AsCs2I6Li in I-42m
functional: ML-r2SCAN+rVV10
predicted band gap Eg: 1.90 eV

CoEu3Mg5Pd3Zn16 in I4/mmm
functional: ML-DFT (r2SCAN)
predicted band gap Eg: 0.00 eV

Au2Ca5Cd in I4/mcm
functional: ML-DFT (r2SCAN)
predicted band gap Eg: 0.00 eV

Co3Re2Si8Os3 in P2/c
functional: ML-DFT (r2SCAN)
predicted band gap Eg: 0.00 eV